# Values estimated by a neural network for known or invented materials (not first-principles results)

At the ML model of a dielectric-dependent hybrid + SOC level, β-AlGaO3/β-Al0.75Ga1.25O3 on β-Al0.75In0.25GaO3(−201) (remark: this method failed a lab check) shows a CBM of the second layer relative to the first layer of -0.25 eV.